Al incorporated on the Si sublattice (AlSi) in Bi2Si3O9 [P63/m, No. 176] was studied in an ML model of the study of a defect (r²SCAN, against HSE06's band edges) (remark: further charges may be stable), where its defect formation energy at mid-gap under the most favorable growth conditions equals 0.16 eV.

C incorporated on the Ga sublattice (CGa) in GaSb [P63mc, No. 186] (defect formation energy minimized over growth conditions) was studied in ML-r²SCAN+rVV10 with HSE06 band edges (remark: further charges may be stable), where its defect formation energy E^f for a mid-gap Fermi level equals 3.04 eV.

Interstitial Ga (Ga_i) in PtGa2O5 [C2/m, No. 12] (defect formation energy minimized over growth conditions) was studied in ML-r²SCAN with HSE06 band edges (remark: further charges may be stable), where its defect formation energy E^f for a mid-gap Fermi level equals 3.74 eV.

Within ML-r²SCAN+rVV10 with HSE06 band edges, N incorporated on the S sublattice (NS) in BaCu2GeS4 [P3121, No. 152] (defect formation energy minimized over growth conditions) (remark: further charges may be stable) is found to have a defect formation energy E^f for a mid-gap Fermi level of 2.36 eV.

Within ML-r²SCAN+rVV10 with HSE06 band edges, Mo incorporated on the Se sublattice (MoSe) in ordered Mg0.75Hg0.25Se [P-43m, No. 215] (defect formation energy minimized over growth conditions) (remark: further charges may be stable) is found to have a defect formation energy E^f for a mid-gap Fermi level of 5.14 eV.

Within ML-r²SCAN+rVV10 with HSE06 band edges, an Ag vacancy (VAg) in LaAgTe2 [P-421m, No. 113] (defect formation energy minimized over growth conditions) (remark: further charges may be stable) is found to have a defect formation energy E^f for a mid-gap Fermi level of -0.01 eV.

Within an ML model of the study of a defect (r²SCAN+rVV10, against HSE06's band edges, with one trapped carrier's self-interaction removed), interstitial H (H_i) in CdGa2O4 [Imma, No. 74] (remark: further charges may be stable) is found to have a defect formation energy at mid-gap under the most favorable growth conditions of -0.08 eV.

Within ML-r²SCAN with HSE06 band edges, Mg incorporated on the Cu sublattice (MgCu) in Cu2HfTe2Se [C2/m, No. 12] (defect formation energy minimized over growth conditions) (remark: further charges may be stable) is found to have a defect formation energy E^f for a mid-gap Fermi level of 1.33 eV.

Bi incorporated on the Pb sublattice (BiPb) in Pb2O3 [Cmcm, No. 63] (defect formation energy minimized over growth conditions) was studied in ML-r²SCAN with HSE06 band edges (remark: further charges may be stable), where its defect formation energy E^f for a mid-gap Fermi level equals -0.16 eV.

Er incorporated on the Cd sublattice (ErCd) in Cd2(SO4)(OH)2 [C2/c, No. 15] (defect formation energy minimized over growth conditions) was studied in ML-r²SCAN with HSE06 band edges (remark: further charges may be stable), where its defect formation energy E^f for a mid-gap Fermi level equals 0.45 eV.

Within an ML model of the study of a defect (r²SCAN, against HSE06's band edges, with one trapped carrier's self-interaction removed), interstitial Co (Co_i) in CaO [Fm-3m, No. 225] (remark: further charges may be stable) is found to have a defect formation energy at mid-gap under the most favorable growth conditions of 4.59 eV.

Within ML-r²SCAN+rVV10 with HSE06 band edges, N on S's site in ZnHgS2 [P3m1] (in the growth that favours it most) (remark: further charges may be stable) is found to have a defect formation energy E^f for a mid-gap Fermi level of 3.56 eV.